These calculated values have been blurred a little, so none is exact.

In the approximate r2SCAN description of Mg on Si's site next to N on C's site in 4H-SiC (P63mc), the Eb for Mg_Si^0 + N_C^+ ⇌ (Mg_Si–N_C)^+ (positive if bound) is 1.69 eV.
This section concerns Mg_Ga–Fe_Ga in wurtzite gallium(III) nitride, whose Eb for Fermi energy at mid-gap (positive if bound) in approximate HSE06 is -0.06 eV.
Within approximate r2SCAN, the Eb for Cd_Ga^- + Sc_Ga^0 ⇌ (Cd_Ga–Sc_Ga)^- (positive if bound) for Sc_Ga–Cd_Ga in wurtzite gallium(III) nitride (P6_3mc) comes to about -0.06 eV.
Entry for Nb_Zr–Ge_Zr in baddeleyite (zirconium oxide): approximate PBE0 Eb for Ge_Zr^2- + Nb_Zr^0 ⇌ (Ge_Zr–Nb_Zr)^2- (positive if bound) = 0.19 eV.
When Ca_Al–C_Al in sapphire (aluminium oxide) (remark: the host may rearrange around C_Al(-2)) is treated with approximate PBE0, the Eb for C_Al^2- + Ca_Al^- ⇌ (C_Al–Ca_Al)^3- (positive if bound) is about 0.11 eV.
The Eb for Fermi energy at the valence band edge (positive if bound) that approximate HSE06 assigns to F_O–Al_Sn in rutile stannic oxide is about -0.23 eV.
In the approximate HSE06 description of O on C's site next to S on C's site in 4H-SiC (P63mc), the Eb for O_C^0 + S_C^2+ ⇌ (O_C–S_C)^2+ (positive if bound) is about 1.3 eV.
